Estimates, from a fitted model

Columns: ML-estimated volume per atom [Å³]; ML-estimated Debye temperature θ_D [K]; ML-estimated room-temperature thermal conductivity [W/(m K)]; ML-estimated bulk modulus [GPa]
Al0.05Ga0.95As = 22.7 343 16 74
TlCl3 = 28.7 123 0.77 12.9
Sr9Fe4Sb9 = 31.0 211 1.3 40.0
Eu3TmV4O16 = 13.66 395 4.2 127
Ti9Zn6NiO25 = 10.87 550 3.0 174
Sm2CrI2O11 = 14.63 294 1.2 64
Ge(Mo3As4)2 = 16.90 387 5.1 150
CsBSe2O8 = 15.84 255 2.3 23.3
SrH2CSO3 = 12.55 333 1.3 37.4
PCl2F6 = 17.25 177 1.4 8.4
Mn5Ni2 = 12.74 417 16 101
B2Te3BrO9 = 14.49 285 1.7 35.2
Sc4SbO2 = 16.21 393 3.8 116
Eu3Ni8Sn4 = 17.51 219 12 90
K2LiTi2S2O5 = 16.65 363 1.6 47.1
Ca5Hf2TaAgO12 = 13.30 419 1.4 125
TeCrPt6 = 15.74 208 10 208
Eu4AlNi2P5 = 21.1 279 3.1 62
K5TlCSe3S3 = 30.2 164 0.60 17.3
Cs9Fe2Sb4Cl27 = 31.2 147 0.42 14.9
Sr3Cu3(AsO4)4 = 13.91 366 2.7 66
AsH6CN3F6 = 10.43 248 1.0 12.5
EuCs2P2S6 = 28.9 175 0.9 21.2
SrBeVO4F = 12.33 458 2.7 79